Estimates from a network trained on simulations for known or invented materials

Crystal; Space group; Method; Result
Au4 In1 Sc1 Sn6; P4̄2m, No. 111; ML-r²SCAN, quasi-harmonic to first order; α_V/3 at 300 K (r2SCAN) 15.6 ppm/°C
VSbP; P2; ML-r²SCAN; mean linear CTE at 300 K 9.9 ppm/°C
CoGeSiP3; Cm; ML-r²SCAN; mean linear CTE at 300 K 5.9 ppm/°C
C1 Lu3 Y1; Pm3̄m, No. 221; ML-r²SCAN, quasi-harmonic to first order; α_V/3 at 300 K (r2SCAN) 7.5 ppm/°C
Au1 B9 Mn12 N4 Sc3; P4/mmm, No. 123; ML-r²SCAN, quasi-harmonic to first order; α_V/3 at 300 K (r2SCAN) 9.0 ppm/°C
O7 Sc3 Ta1; Amm2, No. 38; ML-r²SCAN, quasi-harmonic to first order; α_V/3 at 300 K (r2SCAN) 5.2 ppm/°C
ordered Rb₀.₅Na₀.₅Hg₂; P6/mmm, No. 191; ML-r²SCAN; mean linear CTE at 300 K 32.8 ppm/°C
Co1 Ge2 Tb1; Cmcm, No. 63; ML-r²SCAN, quasi-harmonic to first order; α_V/3 at 300 K (r2SCAN) 10.6 ppm/°C
MoAs; P63/mmc; ML-r²SCAN; mean linear CTE at 300 K 7.8 ppm/°C
Y3Fe6Co6Ge3N5; I4mm; ML-r²SCAN, quasi-harmonic to first order; α_V/3 at 300 K (r2SCAN) 10.1 ppm/°C
Al6 Ga6 Pd1 Tb4; Im3̄m, No. 229; ML-r²SCAN, quasi-harmonic to first order; α_V/3 at 300 K (r2SCAN) 13.5 ppm/°C
Cu1 Ga4 Ni1; Cmmm, No. 65; ML-r²SCAN, quasi-harmonic to first order; α_V/3 at 300 K (r2SCAN) 17.3 ppm/°C